# Neural-network predictions for known or invented materials

We ran ML-r2SCAN+rVV10 on yttrium fluoride (010) on bismuth telluride (0001) (remark: this method failed a lab check) and found that its work of separation is 0.23 J/m².
When strontium germanate (10-1) on Si3Ge(210) [diamond structure (310)] is calculated with ML-r2SCAN+rVV10 (remark: this method failed a lab check), the work of separation is 1.21 J/m².
When titanium trialuminide (001) on cobalt sulfarsenide (010) is calculated with ML-r2SCAN+rVV10 (remark: this method failed a lab check), the work of separation is 2.56 J/m².
When TmMg(110) on InGaSb2(001) [zincblende (100)] is calculated with ML-r2SCAN+rVV10 (remark: this method failed a lab check), the work of separation is 1.80 J/m².
We ran ML-r2SCAN+rVV10 on tetragonal yttrium disilicide (103) on Sr3Ti2O7(001) (remark: this method failed a lab check) and found that its work of separation is 1.03 J/m².
When cesium tellurium bromide (111) on hexagonal molybdenum ditelluride (0001) is calculated with ML-r2SCAN+rVV10 (remark: this method failed a lab check), the work of separation is 0.24 J/m².
We ran ML-r2SCAN+rVV10 on CaAg(111) on boron arsenide (111)B (remark: this method failed a lab check) and found that its work of separation is 2.09 J/m².
We ran ML-r2SCAN+rVV10 on niobium(110) on boron suboxide (01-12) (remark: this method failed a lab check) and found that its work of separation is 4.08 J/m².
We ran ML-r2SCAN+rVV10 on Pnma SrV2O6(100) on F-43m GaAs(110) (remark: this method failed a lab check) and found that its work of separation is 0.44 J/m².
When NbAu2(10-10) on MgSe2(100) is calculated with ML-r2SCAN+rVV10 (remark: this method failed a lab check), the work of separation is 2.94 J/m².
We ran ML-r2SCAN+rVV10 on neodymium monosulfide (100) on monoclinic HZO(102) [ferroelectric hafnia (210)] (remark: this method failed a lab check) and found that its work of separation is 1.27 J/m².
We ran ML-r2SCAN+rVV10 on SnF3(111) on bismuth sulfide (100) (remark: this method failed a lab check) and found that its work of separation is 0.26 J/m².